Calculated results with some random noise added

| compound | symmetry | case | functional | result |
|---|---|---|---|---|
| GaN | P63mc | P migration by the vacancy mechanism, wurtzite, on N's site, paired with a vacancy of N, charge +1 | approximate HSE | E_mig for 3D diffusion 3.98 eV |
| α-Ge | - | nearest-neighbor F_i–V_Ge pair | approximate HSE | binding energy of the complex (p-type limit, E_F = E_v, > 0 is attractive) 1.78 eV |
| polar orthorhombic HfO2 | - | P interstitial migration, q = -1 | approximate r²SCAN | E_m along [1 0 0] 1.12 eV |
| bixbyite In2O3 | - | La interstitial migration, q = +3 | approximate HSE | E_mig for 3D diffusion 2.05 eV |